- Cd2Rb3CsC4O12 in R-3m: ML-HSE estimated band gap 4.67 eV
- Sn3Al2Ga8Ca3P16 in Pmn21: ML-HSE estimated band gap 1.63 eV
- VReH6C2N8 in P-1: ML-HSE estimated band gap 2.17 eV
- Co2Bi2BaO8 in R-3: ML-HSE estimated band gap 1.37 eV
- CsSiTe in Pmma: ML-GW (G0W0@r2SCAN) estimated band gap 2.16 eV
- Fr3Zr6As2PtF6 in P212121: ML-HSE estimated band gap 0.07 eV
- AgCuCrF6 in P212121: ML-HSE estimated band gap 3.19 eV
- Au6Pd4ZnMg10 in P4mm: ML-HSE estimated band gap 0.00 eV
- Ta2Ba2O7 in Cmcm: ML-HSE estimated band gap 4.37 eV
- C4H4Li2O6 in Fmm2: ML-HSE estimated band gap 6.20 eV
- Zr3Hf2N4 in P-3m1: ML-HSE estimated band gap 0.00 eV
- CeV2CoS4 in R3m: ML-HSE estimated band gap 0.73 eV
- LuVSe2 in R-3m: ML-HSE estimated band gap 0.24 eV
- SnTiCa2O6 in P21/c: ML-HSE estimated band gap 4.87 eV
- C14H10Cl2N2 in P21/c: ML-HSE estimated band gap 3.42 eV
- K2Cd2IrO6 in C2/m: ML-HSE estimated band gap 1.77 eV
- ZrSnGe2O7 in C2: ML-HSE estimated band gap 3.94 eV
- C2H2AgN7S4 in P212121: ML-HSE estimated band gap 3.16 eV
- GaLiSi in P63/mmc: ML-HSE estimated band gap 0.00 eV
- HfCuF6 in C2/m: ML-HSE estimated band gap 4.94 eV
- Ga2CO in R-3m: ML-GW (G0W0@r2SCAN) estimated band gap 1.84 eV
- LiMnTa2O4Cl in P-6c2: ML-HSE estimated band gap 2.13 eV
- W4Ga3Ta3La8O36 in R3: ML-HSE estimated band gap 4.56 eV
- Al3YSb4 in I-42m: ML-HSE estimated band gap 1.24 eV